* LaLu2Mg2NiSn (P4mm): ML-DFT-r2SCAN shear modulus of elasticity 33 GPa
* monoclinic Pb₂Ti₃O₈(203̄) (No. 8), from the bulk band edges: ML-DFT-r2SCAN E_vac − E_VBM 5.7 eV
* amorphous As26Ga74: ML-DFT-HSE06 (remark: a learned potential made the glass) estimated electronic gap not counting tail states 1.9 eV
* trigonal ordered Mg₀.₈Zn₀.₂Te (No. 156): ML-HSEsol estimated energy gap 2.6 eV
* Fm-3m RbCl(100) on Pnma GeSe(100): ML-r²SCAN+rVV10 with HSE06 band edges valence-band offset (RbCl minus GeSe) -2.4 eV
* glassy silicon titanium oxynitride (Ti/(Si+Ti) = 0.37, N/(N+O) = 0.33): ML-r²SCAN+rVV10 (remark: a learned potential made the glass) formation energy E_f -2.4 eV/atom
* KLaHfCrN4 (R3m): ML-DFT-r2SCAN bulk modulus K 125 GPa
* rhombohedral Sc₃O(112̄3) (No. 167): ML-DFT-r2SCAN surface formation energy 1.3 J m⁻²
* orthorhombic MgZn₂Ni₃O₆ (No. 25): ML-r²SCAN, averaged at 300 K, over all directions avg. mh* 1.9 m_e
* hexagonal Ca₂Mg₃Cu (No. 194): ML-DFT-r2SCAN ΔHf -0.1 eV/atom
* amorphous Zr81Al19 oxynitride with 72% N: ML-r²SCAN+rVV10 (remark: a learned potential made the glass) E 156 GPa
* W2MoSe6 (P-6m2), Mo vacancy: ML-r²SCAN+rVV10 with HSE06 band edges (remark: further charges may be stable) (0/+) CTL above the VBM 0.1 eV
* Sc-doped hcp-Co at 900 K: ML-DFT-r2SCAN free energy change per solute atom on segregation from the bulk to grain boundaries -0.7 eV
* Cs2Hf2Zn2W2O13 (P21/c): ML-DFT-r2SCAN shear modulus of elasticity 29 GPa
* KNbO₃/SrHfO₃ heterostructure, (001) orientation, at the in-plane lattice constant of Ba₀.₅Pb₀.₅Hf₀.₇₅Ti₀.₂₅O₃: an ML model of a dielectric-dependent hybrid + spin-orbit coupling (remark: this method failed a lab check) valence-band offset (KNbO₃ minus SrHfO₃) 0.7 eV
* glassy Sc₀.₀₅Ge₀.₀₄Te₀.₅₁S₀.₄: ML-r²SCAN+rVV10 (remark: a learned potential made the glass) E 19 GPa
* F-43m CdS(110) on P21/c LaTaO4(100): ML-r²SCAN+rVV10 with HSE06 band edges valence-band offset (CdS minus LaTaO₄) 1.8 eV
* monoclinic GaSi (No. 15): ML-DFT-HSE06 estimated energy gap 0.4 eV
* GaAsSb (Sb fraction 0.3125)/AlAsSb (Sb fraction 0.6875) heterostructure, (001) orientation, at the in-plane lattice constant of InP: ML-HSE06 + spin-orbit coupling (remark: this method failed a lab check) conduction-band offset (AlAs₀.₃₁₂₅Sb₀.₆₈₇₅ minus GaAs₀.₆₈₇₅Sb₀.₃₁₂₅) 0.5 eV
* tetragonal ZnGa₂S₄ (No. 82): ML-DFT-r2SCAN effective mass of holes 1.1 m_e
* tetragonal Ti₄MnC₅(310) (No. 87): ML-DFT-r2SCAN electron work function 4.3 eV
* I4/mmm SnF4(001) on Fd-3m C(110): ML-r²SCAN+rVV10 with HSE06 band edges valence-band offset (SnF₄ minus C) -3.9 eV
* orthorhombic Zr₂CoSiSn₂ (No. 43): ML-DFT-r2SCAN shear modulus of elasticity 68 GPa
* monoclinic Fe(O₂)(PO₄) (No. 14): ML-DFT-r2SCAN effective mass of holes 14 m_e
* hexagonal Zr₅Sn₃O (No. 193): ML-DFT-r2SCAN (remark: without LO-TO splitting) top zone-centre optical mode 399 cm-1
* tetragonal Sr₅Ge₃ (No. 130): ML-DFT-r2SCAN bulk modulus K 32 GPa
* cubic Co₃ZnC (No. 221), neutral vacant Co site, Co-rich: ML-DFT-r2SCAN E_form 0.9 eV
* rhombohedral RbTbSe₂(101̄4) on rhombohedral InSe(0001): ML-r²SCAN+rVV10 (remark: this method failed a lab check) work of separation (WoS) 0.3 J m⁻²
* amorphous Si78Mg13Hf9 oxide: ML-DFT-r2SCAN (remark: a learned potential made the glass) dielectric constant κ (static) 5.3
* amorphous Hf69W27Zr4 oxide: ML-r²SCAN+rVV10 (remark: a learned potential made the glass) formation energy E_f -3.2 eV/atom
* KNbO₃/SrSn₀.₇₅Ti₀.₂₅O₃ heterostructure, (001) orientation, at the in-plane lattice constant of BaHf₀.₂₅Ti₀.₇₅O₃: an ML model of a dielectric-dependent hybrid + spin-orbit coupling (remark: this method failed a lab check) conduction-band offset (SrSn₀.₇₅Ti₀.₂₅O₃ minus KNbO₃) 1.8 eV
* Ti2SiN (P63/mmc), (10-10) surface: ML-DFT-r2SCAN surface formation energy 1.6 J m⁻²